Q: What does ML-GGA-PBEsol give for the (150) surface of TiSi2 (Cmcm)?
A: The work function is 4.49 eV.

Task: estimate the ML-r²SCAN result for Cu2F6Zn (P6_3, no. 173).
Answer: mean electron effective mass 24.7 electron masses

Task: estimate the ML-r2SCAN+rVV10 result for amorphous La50Ti33Sn11Hf6 oxide (remark: a learned potential made the glass).
Answer: formation energy -3.46 eV/atom

Q: What does ML-r²SCAN give for O3ScNp2N6 (C2/m)?
A: The plasma frequency is 0.91 eV.